Surrogate-model predictions.

When orthorhombic ScB3O6 (Ibam, orthorhombic) is calculated with ML-r²SCAN (remark: without LO-TO splitting), the maximum zone-center phonon frequency (no LO-TO splitting) is 1418 cm-1.
When rhombohedral SrBiScTiO6 (R3, rhombohedral) is calculated with ML-HSE06, on the structure from r²SCAN+U, the electronic contribution to the dielectric constant is 5.0.
We ran ML-HSE06 on Fr6PGa4S10 (C2/m) and found that its estimated band gap Eg is 2.5 eV.
When an a-Si0.9Sc0.1O1.95 gate dielectric on 4H-SiC is calculated with ML-r²SCAN with hybrid band edges (remark: a learned potential made the glass; this method failed a lab check), the conduction band discontinuity (Si0.9Sc0.1O1.95 minus 4H-SiC) is 2.9 eV.
We ran ML-r²SCAN on the diamond(001)/TiNi interface and found that its interfacial energy is 2.8 J/m².
When potassium in gold at 700 K is calculated with ML-r²SCAN, the segregation free energy at grain boundaries (ΔF_seg) is -0.9 eV.
We ran ML-r²SCAN+rVV10 on a-(Ta2O5)0.37(ZrO2)0.521(HfO2)0.11 (remark: a learned potential made the glass) and found that its per-atom formation energy is -3.3 eV atom⁻¹.
We ran ML-r²SCAN+rVV10 on hexagonal Hg7P4Br6 (P6_3/mmc, hexagonal) and found that its valence-band hole effective mass is 1.7 m_e.